compound; space group; case; method; remark; result
Zr2Au3; I4/mmm; (001) surface; ML-r2SCAN; -; adsorption energy of F by r2SCAN -0.75 eV
W in Al at 900 K; -; -; ML-r2SCAN; -; free energy of segregation to grain boundaries -0.34 eV
Y3SbS6; Cmc21; -; ML-r2SCAN; -; hole mass 1.36 m_e
Ge(111) contacted by TiSb; -; -; ML-r²SCAN with HSE06 band edges; this method failed a lab check; electron barrier 0.49 eV
Ac2HfS5; Pnma; -; ML-HSEsol; -; static permittivity 17.8
t-ZrO2(100)/tetragonal ZnGeP2(110) junction; -; -; ML-r²SCAN+rVV10 with HSE06 band edges; -; valence offset (film less substrate) -3.54 eV
CuScHfS4; Imma; (121) surface; ML-r²SCAN+rVV10; -; ionization potential 5.42 eV
rhombohedral CsICl2(01-12) on trigonal CaMg2N2(10-11); -; -; ML-r²SCAN+rVV10; this method failed a lab check; work of separation 0.44 J/m²